Learned estimates of DFT results for known or invented materials (not first-principles results):

formula  symmetry  method  remark  result
Li$_{6}$Mo$_{2}$Te$_{3}$Se$_{4}$  P1  ML-HSE06  -  estimated band gap E$_{g}$ 1.02 eV
amorphous TeS (atomic ratio Te:S = 84:16)  -  ML-r2SCAN+rVV10  a learned potential made the glass  E$_{form}$ 0.13 eV/atom